compound & space group & system & theory & remark & result \\
\hline
Lu2InTi & P63/mmc & - & ML-DFT (r2SCAN) & - & modulus of rigidity (G) 40.6 GPa \\
trigonal CaCd2As2(0001)/cubic ScN(100) heterointerface & - & - & ML-r²SCAN+rVV10 with HSE06 band edges & - & valence band discontinuity ΔEv (positive if higher in CaCd2As2) 0.62 eV \\
Ni7W6 & R-3m, rhombohedral & (0001) facet & ML-RPBE & - & adsorption energy of OH calculated with the RPBE functional -0.95 eV \\
amorphous S76Ti24 oxynitride with 37% N & - & - & an ML model of a learned potential & - & mass density (ρ) 3.36 g/cm^3 \\
Hf8AgMg15O32 & P1, triclinic & - & ML-DFT (r2SCAN) & - & K0 138 GPa \\
C15 YPt2(110) on top of cubic antiperovskite Ca3PN(110) & - & - & ML-r²SCAN+rVV10 & this method failed a lab check & work of interfacial separation 2.14 J m⁻² \\
AgSnO5As & C2/c, monoclinic & S dopant on an As site & ML-r²SCAN with HSE06 band edges & further charges may be stable & (+1/0) level relative to the valence band maximum 2.26 eV \\
Cu & - & isolated Sc impurity & ML-DFT (r2SCAN) & - & heat of solution ΔH_sol from the pure element 0.03 eV \\
AlNaB4 & P6/mmm, hexagonal & Na–Al antisite pair, charge: 0 & ML-DFT (r2SCAN) & - & defect formation energy E_form of a closely spaced antisite pair 1.68 eV \\
MgTi4O8 & F-43m & - & ML-r²SCAN+U & - & predicted energy gap 0.41 eV \\
InCuS2 & P-4m2, tetragonal & F dopant on a S site & ML-r²SCAN with HSE06 band edges & further charges may be stable & (0/−1) level relative to the valence band maximum 1.11 eV \\
Fe2Ra3O5Te & P-1, triclinic & at a temperature of 300 K & ML-DFT (r2SCAN) & - & monoisotopic lattice thermal conductivity 1.26 W/m-K \\
NbZnMgLaN4 & P1, triclinic & - & ML-DFT (r2SCAN) & - & K0 111 GPa \\
InZnSbTe & R3m, rhombohedral & - & ML-HSE06+D3 & - & predicted energy gap 1.04 eV \\
La4Sb2O9 & P2_1/c, monoclinic & - & ML-hybrid DFT (HSE06) & without LO-TO splitting & maximum zone-center phonon frequency (no LO-TO splitting) 720 cm-1 \\
Im-3m Ta(110) on R-3 NiZrO3(0001) & - & - & ML-r²SCAN+rVV10 with HSE06 band edges & this method failed a lab check & n-type barrier height 1.14 eV \\
Fm-3m Ir(100) on F-43m BeS(110) & - & - & ML-r²SCAN+rVV10 & this method failed a lab check & work of interfacial separation 2.04 J m⁻² \\
Be(0001)/Al2SiO5(101) (andalusite structure) interface & - & - & ML-r²SCAN+rVV10 with HSE06 band edges & - & n-type barrier height 2.96 eV \\
TiPdZn & P63/mmc & - & ML-DFT (r2SCAN) & - & free-carrier plasma frequency 3.59 eV \\
ZrAgFrCl6 & P-31c, trigonal & - & ML-r²SCAN+rVV10 & - & predicted energy gap 2.88 eV \\
Y8CN3S4 & R-3m, rhombohedral & - & ML-DFT (r2SCAN) & - & K0 123 GPa \\
Zn(10-10) contact to 1L-SnS2 & - & - & ML-r²SCAN+rVV10 with HSE06 band edges & this method failed a lab check & n-type barrier height 0.18 eV \\
Ta2YSi2 & I4/mmm, tetragonal & (001) facet & ML-DFT (r2SCAN) & - & surface formation energy 1.94 J m⁻² \\
Ta4TlSb3O16 & P1 & - & ML-hybrid DFT (HSE06) & - & predicted energy gap 3.55 eV \\